The (100) surface of KNaSe2 (P-421m) was studied in ML-r²SCAN+rVV10, where its E_vac − E_VBM equals 4.47 eV.
Ti2SnO5 (P21) was studied in ML-r²SCAN+rVV10, where its me* equals 2.35 m0.
an Al3Ba/amorphous Al2O3 stack, with 4.5 O/nm² at the interface was studied in ML-r2SCAN (remark: a learned potential made the glass), where its unrelaxed Wad equals 1.96 J/m^2.
the Re/4H-SiC(000-1) metal-semiconductor junction was studied in ML-r²SCAN with HSE06 band edges (remark: this method failed a lab check), where its electron barrier height equals 1.20 eV.
Within ML-r²SCAN with HSE06's shift, amorphous Al44Mg30Ti20Hf6 oxide (remark: a learned potential made the glass; this method failed a lab check) is found to have a predicted optical band gap (Tauc) of 4.55 eV.
An antimony substitutional on germanium in trigonal Ba35GeO36 (P3m1) (under the most favorable growth conditions for the defect) was studied in ML-r²SCAN with HSE06 band edges (remark: further charges may be stable), where its E_form (EF at midgap) equals 0.06 eV.
A vanadium monovacancy in triclinic actinium vanadium oxide Ac4V2O11 (P-1) was studied in ML-HSE06 (remark: further charges may be stable), where its charge-state transition level (0/-) referenced to the VBM equals 2.09 eV.
In2SnO5 (C2/c) was studied in ML-HSE06, where its static εr equals 13.0.
Within ML-r²SCAN+rVV10, monolayer GaSe on PdTe2 is found to have a work per unit area to rigidly separate the interface of 0.25 J/m^2.
rhombohedral NF3·3HF (R-3) was studied in ML-r²SCAN+rVV10, where its mh* equals 23.1 m0.
LiOH(001) deposited on InGaP2(001) [zincblende (100)] was studied in ML-r²SCAN+rVV10 (remark: this method failed a lab check), where its ideal work of separation equals 0.46 J/m^2.
Within ML-r²SCAN with HSE06 band edges, the Pt7Cu/InGaAs2(001) metal-semiconductor junction (remark: this method failed a lab check) is found to have an electron barrier height of 0.04 eV.
Within ML-r²SCAN+rVV10, monoclinic Na2InGaO2Se2 (C2) is found to have a mh* of 1.29 m0.
Within ML-r²SCAN+rVV10 with HSE06 band edges, Fm-3m LaSe(100) on Pm-3m CsPbF3(100) (remark: this method failed a lab check) is found to have an electron barrier height of -0.07 eV.
Within ML-r²SCAN+rVV10, cubic sodium lithium yttrium chloride NaLiY2Cl8 (P213) is found to have a me* of 8.1 m0.
A (11-20)-oriented surface of rhombohedral barium titanium oxide (BaTiO3) (R3m) (from the bulk band edges) was studied in ML-r2SCAN, where its E_vac − E_VBM equals 6.23 eV.
Within ML-r2SCAN, a dilute Nb solute in Al (P63/mmc) is found to have a ΔH_sol (elemental solute reference) of -1.04 eV.
Within an ML model of a dielectric-dependent hybrid with spin–orbit coupling, the interface of β-(AlxGa1−x)2O3 (x = 0.375) with β-Al0.5In0.25Ga1.25O3, (001) orientation, at the in-plane lattice constant of β-Al0.75In0.25GaO3 (remark: this method failed a lab check) is found to have an Ev(first layer) - Ev(second layer) of -0.11 eV.
Within ML-HSE06, interstitial F in Zn(OH)F (Pnma) (remark: further charges may be stable) is found to have a charge-state transition level (0/-) referenced to the VBM of 1.35 eV.
the ZrH/GaN(000-1) metal-semiconductor junction was studied in ML-r²SCAN with HSE06 band edges (remark: this method failed a lab check), where its electron barrier height equals 0.54 eV.
Within ML-r²SCAN with HSE06 band edges, sulfur on the chlorine site in tetragonal SrNaSCl (P4/nmm) (remark: further charges may be stable) is found to have a charge-state transition level (0/-) referenced to the VBM of 1.12 eV.
Within ML-r²SCAN+rVV10, a (110)-oriented surface of cubic intermetallic AuPdIn2 (Fm-3m) is found to have a surface energy σ of 0.80 J/m^2.
Within ML-r2SCAN, triclinic Zn(OH)2·H2O (P1) (remark: without LO-TO splitting) is found to have a highest-frequency Γ mode without LO–TO splitting of 3748 1/cm.
Within ML-r²SCAN+rVV10, melt-quenched amorphous Zr0.9Al0.1O1.394N0.371 (remark: a learned potential made the glass) is found to have a mass density ρm of 5.37 g/cc.
tungsten in platinum at 500 K was studied in ML-r2SCAN, where its ΔG_seg (bulk → GB) equals -0.04 eV.
Within ML-r²SCAN+rVV10, melt-quenched amorphous 45Ga2O3-33Al2O3-22In2O3 (mol%) (remark: a learned potential made the glass) is found to have a mass density ρm of 4.99 g/cc.
Within an ML model of a learned potential, amorphous Si58Hf42 oxynitride with 22% N is found to have a ρ_mass of 4.27 g/cc.
Within ML-r²SCAN+rVV10, tetragonal yttrium zinc sulfide Y2ZnS (I41/amd) is found to have a compression modulus of 76 GPa.
InGaO3(11-20) deposited on Au(111) was studied in ML-r²SCAN+rVV10 (remark: this method failed a lab check), where its ideal work of separation equals 1.16 J/m^2.
Within ML-HSE06, orthorhombic sodium zirconium oxide (Na2ZrO3) (Fddd) is found to have a predicted VBM–CBM gap of 6.04 eV.
Within ML-r²SCAN with HSE06's shift, amorphous Al49Mo28La18Zr5 oxide (remark: a learned potential made the glass; this method failed a lab check) is found to have a predicted optical band gap (Tauc) of 4.16 eV.
melt-quenched amorphous 47.2Al2O3-31.5Y2O3-14.8ZrO2-6.5La2O3 (mol%) was studied in ML-r²SCAN+rVV10 (remark: a learned potential made the glass), where its formation energy per atom (E_form) equals -3.53 eV atom⁻¹.